Output of a DFT surrogate for known or invented materials (not first-principles results):

When La2KTe3 in P-3m1, no. 164 is calculated with ML-r2SCAN+rVV10, the predicted energy band gap is 0.0 eV. We ran ML-r2SCAN+rVV10 on amorphous ZnBN (atomic ratio Zn:B:N = 35:34:31, mass density 2.588 g cm⁻³) (remark: a learned potential made the glass) and found that its modulus of elasticity in tension is 205 GPa. We ran ML-DD-RSH-CAM on N_S in InBiBa2S5 in Cmc21, no. 36 (remark: further charges may be stable) and found that its E(0/-1) - E_VBM is 0.8 eV. We ran ML-DFT-r2SCAN on ordered Mg0.5Zn0.5F2 in P-3m1, no. 164 and found that its hole effective mass is 5 mₑ. When the zinc selenide (100)/monoclinic gallium oxide (100) heterointerface is calculated with ML-r2SCAN+rVV10 with HSE06 band edges, the E_v(ZnSe) - E_v(Ga2O3) is 2.9 eV. We ran ML-DFT-r2SCAN on RuSn on amorphous ZrO2 (remark: a learned potential made the glass; this method failed a lab check) and found that its WF_eff is 4.4 eV. When the (110) ZnIrMg2 surface in Fm-3m, no. 225 is calculated with ML-r2SCAN+rVV10, the electron work function is 4.1 eV. When Rh2Bi4Ag3Ta3Hf6 in P63/m, no. 176 is calculated with ML-DFT-r2SCAN, the bulk modulus B is 118 GPa.